Estimated by a model fitted to DFT

CuAu-type NbIr(110) on a hexagonal Hf5Ge3(10-10) substrate was studied in ML-predicted r2SCAN+rVV10, where its work per unit area to separate the interface into two free surfaces equals 4.87 J m⁻².
Within ML-predicted r2SCAN+rVV10, cubic La(111) on a tetragonal KAgO(110) substrate (remark: this method failed a lab check: work of separation) is found to have a work per unit area to separate the interface into two free surfaces of 1.92 J m⁻².
Within ML-predicted r2SCAN+rVV10, Cu(111) deposited on BeO(10−10) (remark: this method failed a lab check: a work of adhesion's change between two substrates) is found to have a reversible work per unit area to separate the interface into two free surfaces of 0.67 J m⁻².
Within ML-predicted r2SCAN+rVV10, Os(0001) deposited on Mo-terminated Mo3Si(110) (remark: this method has passed no lab check, and failed one on pairs that react) is found to have a reversible work per unit area to separate the interface into two free surfaces of 5.29 J m⁻².
hexagonal AuSn(10-10) on a cubic HfW2(100) substrate was studied in ML-predicted r2SCAN+rVV10, where its work per unit area to separate the interface into two free surfaces equals 3.66 J m⁻².
Fm-3m Mg2Si(111) on R-3m Bi2Te3(0001) was studied in ML-predicted r2SCAN+rVV10, where its work per unit area to separate the interface into two free surfaces equals 0.66 J m⁻².
AgMg(110) deposited on baddeleyite-structured HfO2(111) was studied in ML-predicted r2SCAN+rVV10 (remark: this method failed a lab check: a work of adhesion's change between two substrates), where its reversible work per unit area to separate the interface into two free surfaces equals 0.94 J m⁻².
Within ML-predicted r2SCAN+rVV10, tetragonal TaO2(110) on a monoclinic XeF3(10-1) substrate (remark: this method failed a lab check: work of separation) is found to have a work per unit area to separate the interface into two free surfaces of 2.89 J m⁻².